Surrogate-model predictions for known or invented materials (not first-principles results).

## Cr6NiIr5 (space group Immm)
ML-DFT (r2SCAN) results
modulus of rigidity: 125 GPa

## Pb(001) on Li2O(110) (antifluorite structure)
ML-r2SCAN+rVV10 with HSE06 band edges results
barrier height ΦBn: 3.84 eV

## CuInSiS4 (space group I-4), F_S, in the growth that favours it most
ML-r2SCAN with HSE06 band edges results
remark: further charges may be stable
E_form (EF at midgap): 1.21 eV

## Sc5Ta3NbTc10B (space group Immm), (110) surface
ML-DFT (r2SCAN) results
γ_surf: 2.53 J/m2

## Sr2BiTaO6 (space group C2/m), (100) surface
ML-DFT (r2SCAN) results
γ_surf: 0.66 J/m2

## VB2 (10-11)/KI (100) interface
ML-r2SCAN+rVV10 with HSE06 band edges results
remark: this method failed a lab check
barrier height ΦBn: 2.16 eV

## CsLiH10C12Br4 (space group I4), (110) surface, from the bulk band edges
ML-hybrid DFT (HSE06) results
IP: 6.17 eV

## Tm2BaSe4 (space group Pmn21)
ML-r2SCAN+rVV10 results
remark: 4f levels left out
predicted energy band gap: 1.53 eV

## Cr(S2O5)(SO4) (space group R3c)
ML-DFT (r2SCAN) results
mh: 15.7 m_0

## BaCaZnAs2 (space group R3m)
ML-r2SCAN and r2SCAN+rVV10 results
high-frequency dielectric constant ε∞: 9.9

## MgIrSi2 (space group P2_1)
ML-DFT (r2SCAN) results
heat of formation: -0.51 eV per atom

## BaAgAuSn2 (space group I-4m2)
ML-DFT (r2SCAN) results
plasma frequency: 5.18 eV

## Nb2NiGe (space group P2_1/m), (100) surface
ML-DFT (r2SCAN) results
γ_surf: 2.16 J/m2

## LaLuO3 (001)/CaS (100) interface
ML-r2SCAN+rVV10 results
remark: this method failed a lab check
W_sep: 0.95 J/m2

## InSi23 (space group Pm-3n), (210) surface
ML-DFT (r2SCAN) results
H adsorption energy (r2SCAN): -0.81 eV

## Ag3Rh6PbF26 (space group P2_1/c)
ML-DFT (r2SCAN) results
B0: 39.2 GPa

## HfCaF6 (space group Fm-3m)
ML-DFT (r2SCAN) results
B0: 63 GPa

## Sc2Te2Se (space group R-3m), Se_Sc
ML-r2SCAN+rVV10 with HSE06 band edges results
remark: further charges may be stable
acceptor level (0/1-) above Ev: 0.34 eV

## Cr2Pd5B4 (space group Fmmm)
ML-DFT (r2SCAN) results
plasma frequency: 2.77 eV

## amorphous Sn43Ba28Mg29 oxide
ML-DFT (r2SCAN) results
remark: a learned potential made the glass
low-frequency dielectric constant: 13.2

## BaFeO3 (space group P6_3/mmc), (0001) surface
ML-DFT (r2SCAN) results
work function φ: 3.60 eV

## NiGe (210)–Mo (110) interface
ML-r2SCAN+rVV10 results
remark: this method failed a lab check
W_sep: 3.52 J/m2

## La4Mn3Ag14Au3 (space group Cmmm)
ML-DFT (r2SCAN) results
modulus of rigidity: 28.0 GPa

## Y6Ge3SeS2 (space group C2/m)
ML-DFT (r2SCAN) results
predicted energy band gap: 0.00 eV

## MgAl2C2 (10-11)/BaMg2As2 (0001) heterointerface
ML-r2SCAN+rVV10 with HSE06 band edges results
ΔEv (MgAl2C2 relative to BaMg2As2): 0.35 eV

## junction between LaLuO3 and Ca0.5Ba0.5ZrO3, pseudomorphic on Sr0.5Ca0.5HfO3(001)
an ML model of a dielectric-dependent hybrid + SOC results
remark: this method failed a lab check
ΔEv (LaLuO3 relative to Ba0.5Ca0.5ZrO3): 0.93 eV

## Cs3Ca2PaO6 (space group C2/m)
ML-DFT (r2SCAN) results
heat of formation: -2.79 eV per atom

## Mg2ZrAg4SnSe8 (space group P-1)
ML-r2SCAN and r2SCAN+rVV10 results
high-frequency dielectric constant ε∞: 8.8

## MgHf2Pd3 (space group P-3m1)
ML-DFT (r2SCAN) results
plasma frequency: 4.09 eV

## GaBiO3 (space group Pnma), (100) surface
ML-DFT (r2SCAN) results
IP: 6.03 eV

## Ag3In(BO3)2 (space group R-3), (11-23) surface
ML-DFT (r2SCAN) results
γ_surf: 0.66 J/m2

## GePt2 (space group Fd-3m)
ML-DFT (r2SCAN) results
electron-phonon resistivity at 300 K: 25.5 μΩ·cm